These calculated values have been blurred a little, so none is exact.

What does approximate r²SCAN give for the unrelaxed work of separation of amorphous ZrO2 with a largely disordered Pb overlayer, interfacial oxygen 2 nm⁻² (remark: a learned potential made the glass)? about 1.48 J/m^2.
When amorphous Al2O3 with a crystalline TiN overlayer (remark: a learned potential made the glass) is treated with approximate r²SCAN, the unrelaxed work of separation is about 1.03 J/m^2.
The approximate r2SCAN+rVV10 functional places the unrelaxed work of separation W_sep for an As(01-12) contact to 1L PtTe2 at 0.61 J/m^2.
With approximate r²SCAN, the unrelaxed work of separation for amorphous Al2O3 with a crystalline Ir3Al overlayer, interfacial oxygen 7 nm⁻² (remark: a learned potential made the glass) is 2.97 J/m^2.
For reference, the approximate r²SCAN unrelaxed work of separation for amorphous SiO2 with a Ta3Ti overlayer (remark: a learned potential made the glass) is about 3.0 J/m^2.
Note on W on amorphous ZrO2 (remark: a learned potential made the glass): unrelaxed work of separation with approximate r²SCAN is about 3.06 J/m^2.
Property: unrelaxed work of separation; system: amorphous Al2O3 with a largely disordered PtY overlayer, interfacial oxygen 2 nm⁻² (remark: a learned potential made the glass); approximate r²SCAN value: about 4.18 J/m^2.
Here the unrelaxed work of separation for amorphous SiO2 with a LaSb overlayer (remark: a learned potential made the glass) is given by approximate r²SCAN as 1.70 J/m^2.
For a PtTe2 contact to 1L antimonene, the unrelaxed work of separation W_sep at the approximate r2SCAN+rVV10 level of theory is 0.1 J/m^2.
